Throughout this document, values are a machine-learned model's estimates of what the named functional would produce, not calculations or measurements. Some random noise has been added.

The short answer is that the surrogate HSE06 hybrid DFT binding energy (positive if they attract) (between neutral defects) for a vacancy of O next to interstitial Ta in monoclinic ZrO2 (P21/c) is about 1.3 eV.
The surrogate HSE06 hybrid DFT value of the binding energy (positive if they attract) (between neutral defects) for a complex of Ba replacing Ge and Mg replacing Ge in zinc blende Si₀.₅Ge₀.₅ (F4̄3m, modeled as an ordered alloy) is 2.07 eV.
Question: For the Sb/Si(001) interface with a single Ge atom replacing Si (remark: an idealized interface), what is the interfacial segregation energy in surrogate r2SCAN meta-GGA? Answer: -0.5 eV.
Entry for the interface between Au(111) and LaGaO₃(010) containing 11.6 atoms of S per square nanometre (remark: this method failed a lab check: a work of adhesion's change between two substrates): surrogate r2SCAN+rVV10 work of separation (relaxed, with the impurity staying on whichever surface gives the lower energy) = 0.4 J m⁻².
We consider the Ca_Si-Bi_Si associate in zinc-blende GeSi (alloy with ordered site occupancy), for which the surrogate HSE06 hybrid DFT binding energy Eb for neutral pair from neutral constituents (isolated defects minus complex) is 1.19 eV.
Our surrogate r2SCAN+rVV10 estimate of the relaxed work of separation for the Pt(001)/IrO₂(100) interface after the addition of an amount of C equivalent to 1/3 ML (remark: this method has passed no lab check, and failed one on pairs that react) is about 2.8 J m⁻².
With exchange and correlation described by surrogate r2SCAN+rVV10, the work of separation after relaxation for the Sb(0001)/C54-structured TiSi₂(111) junction incorporating S at 13.4 atoms per nm² (remark: this method has passed no lab check, and failed one on pairs that react) is 0.44 J m⁻².
Based on surrogate r2SCAN meta-GGA, the interfacial work of separation (both surfaces relaxed, impurity retained by the one that binds it more strongly) for the TiN(001)/LiTaO₃(112̄0) boundary decorated with H at a dose of 7.4e14 cm^-2 (remark: not checked against measurements) is estimated at about 0.6 J m⁻².
